Machine-learning estimates, not calculations

NbO(100) deposited on PdGe(011) by surrogate r2SCAN+rVV10 → work of interfacial separation 2.86 J/m^2
Zr₅Ge₃(0001) deposited on HoHg(111) by surrogate r2SCAN+rVV10 → work of interfacial separation 2.73 J/m^2
InBi(001) deposited on TaIr₃(100) by surrogate r2SCAN+rVV10 → work of interfacial separation 2.95 J/m^2
P42/mnm TaO2(100) on Pm-3n Nb3Sn(111) by surrogate r2SCAN+rVV10 → work of interfacial separation 2.04 J/m^2
Ir(110) deposited on LaCuO₂(01-12) by surrogate r2SCAN+rVV10 (remark: this method failed a lab check: work of separation) → work of interfacial separation 1.84 J/m^2
R-3c Fe2O3(01-12) on Fd-3m Ca2Ta2O7(100) by surrogate r2SCAN+rVV10 → work of interfacial separation 1.28 J/m^2
CoAl(110) on MoB(112) (α-MoB structure) by surrogate r2SCAN+rVV10 (remark: this method has passed no lab check, and failed one on pairs that react) → work of separation (WoS) 3.98 J/m^2
Ni₃S₂(10-11) deposited on GdSb(100) by surrogate r2SCAN+rVV10 → work of interfacial separation 1.59 J/m^2
I4/mmm BaO2(001) on Aem2 Bi2TeO5(100) by surrogate r2SCAN+rVV10 → work of interfacial separation 0.51 J/m^2
RuB₂(210)/Ni(111) interface by surrogate r2SCAN+rVV10 (remark: this method has passed no lab check, and failed one on pairs that react) → work of separation (WoS) 4.03 J/m^2
Pm-3m BaMoO3(100) on Fm-3m Pt(110) by surrogate r2SCAN+rVV10 → work of interfacial separation 2.6 J/m^2
NbPd₃(112) deposited on Ti₂AlN(10-10) by surrogate r2SCAN+rVV10 → work of interfacial separation 2.39 J/m^2
BeS(111)B deposited on WSe₂(0001) by surrogate r2SCAN+rVV10 → work of interfacial separation 0.52 J/m^2
Ti(10-10) deposited on Sn(101) by surrogate r2SCAN+rVV10 → work of interfacial separation 3.23 J/m^2
Ti₃AlN(110) deposited on LaZn(110) by surrogate r2SCAN+rVV10 → work of interfacial separation 2.71 J/m^2
Pm-3m MgAg(111) on Fm-3m LuN(100) by surrogate r2SCAN+rVV10 (remark: this method failed a lab check: work of separation) → work of interfacial separation 1.38 J/m^2
TaTe₂(20-1) deposited on W₅Si₃(100) by surrogate r2SCAN+rVV10 → work of interfacial separation 1.25 J/m^2
GaSb(111)A deposited on BaSe₃(100) by surrogate r2SCAN+rVV10 → work of interfacial separation 1.02 J/m^2
Nb₃Au(110) deposited on Sr₃SiO(100) by surrogate r2SCAN+rVV10 (remark: this method failed a lab check: work of separation) → work of interfacial separation 2.29 J/m^2
Pm-3m BaSnO3(100) on F-43m CuI(110) by surrogate r2SCAN+rVV10 → work of interfacial separation 0.67 J/m^2
NbPd₃(001) deposited on CaGe₂O₅(010) by surrogate r2SCAN+rVV10 (remark: this method failed a lab check: work of separation) → work of interfacial separation 2.29 J/m^2
TaAs₂(20-1) deposited on HfRu(100) by surrogate r2SCAN+rVV10 → work of interfacial separation 3.59 J/m^2
Ti₃AlC(100) deposited on OsAl₂(001) by surrogate r2SCAN+rVV10 (remark: this method failed a lab check: work of separation) → work of interfacial separation 3.08 J/m^2
Sr₃SnO(110) deposited on LaPd₃(111) by surrogate r2SCAN+rVV10 → work of interfacial separation 1.21 J/m^2